# Machine-learning estimates (not simulated directly)

At the ML-r²SCAN+rVV10 level, SrGeTe₃ [P2₁/c, #14] shows a ΔEf of -0.79 eV/atom.